Estimates, from a fitted model

For each compound: ML-estimated bulk modulus K [GPa]; ML-estimated melting point [kelvin]; ML-estimated atomic volume [Å³]; ML-estimated enthalpy of formation ΔH_f [eV per atom]
LiInAs4O8 37.2 861 14.66 -1.6
CaH2SeO5 54 916 11.47 -1.6
C2O 12.9 552 13.21 -0.15
Ba1.86La1.14Cu3O7.1 111 1629 13.59 -2.1
Ta0.05W0.95Si 254 2410 14.04 -0.28
Se2P2O3 [I-4c2] 11.6 490 21.4 -1.2
CrCoH2O5 49.0 826 10.58 -1.4
Ta2Tl3 93 1336 21.9 0.22